Formula  Theory  Remark  Material density [g/cm^3]
Ca0.52Si0.42Hf0.06O1.48 glass  ML-r2SCAN+rVV10  a learned potential made the glass  3.23
Ag0.14Se0.68S0.18 glass  ML-r2SCAN+rVV10  a learned potential made the glass  4.68
Si0.98Y0.02O1.99 glass  ML-r2SCAN+rVV10  a learned potential made the glass  2.27
amorphous Si76B18Ge6 oxide  ML-r2SCAN+rVV10  a learned potential made the glass  2.23
Si0.84Li0.12B0.04O1.8 glass  ML-r2SCAN+rVV10  a learned potential made the glass  2.22
glassy Fe0.89P0.11  ML-r²SCAN  a learned potential made the glass  7.35
HfSiGeOxNy glass (Hf:Si:Ge = 61:34:5, O:N = 90:10)  ML-r2SCAN+rVV10  a learned potential made the glass  6.86
La0.42B0.38P0.2 glass  ML-r²SCAN  a learned potential made the glass  5.50
Ti0.84Mg0.08Zr0.08O1.92 glass  ML-r2SCAN+rVV10  a learned potential made the glass  4.04
Zr0.38Li0.33Hf0.2Nb0.09O1.55 glass  ML-r2SCAN+rVV10  a learned potential made the glass  5.73
W0.1Ge0.27Te0.63 glass  ML-r2SCAN+rVV10  a learned potential made the glass  5.72
Al0.42Nb0.36Hf0.16Si0.06O1.97 glass  ML-r2SCAN+rVV10  a learned potential made the glass  4.78
Al0.7Ti0.21Si0.09O1.65 glass  ML-r2SCAN+rVV10  a learned potential made the glass  3.28
amorphous Hf71Ti15Al7La7 oxide  ML-r2SCAN+rVV10  a learned potential made the glass  8.14
glassy Hf0.4Ir0.4Nb0.2  ML-r²SCAN  a learned potential made the glass  14.75
Ta0.45Ti0.35Hf0.2O2.225 glass  ML-r2SCAN+rVV10  a learned potential made the glass  6.88
amorphous Ni77Ga18P5 oxide  ML-r2SCAN+rVV10  a learned potential made the glass  5.29
amorphous Si89Sc11 oxide  ML-r2SCAN+rVV10  a learned potential made the glass  2.33
SiAlZrOxNy glass (Si:Al:Zr = 59:32:9, O:N = 77:23)  ML-r2SCAN+rVV10  a learned potential made the glass  2.99
glassy Cu0.76W0.24  ML-r²SCAN  a learned potential made the glass  11.89
amorphous W77Al16Y7  ML-r²SCAN  a learned potential made the glass  14.82
ZrSrOxNy glass (Zr:Sr = 71:29, O:N = 80:20)  ML-r2SCAN+rVV10  a learned potential made the glass  5.09
glassy Co0.36Ta0.34Ni0.18Ga0.12  ML-r²SCAN  a learned potential made the glass  12.53
amorphous B73P15Sc12 oxide  ML-r2SCAN+rVV10  a learned potential made the glass  2.24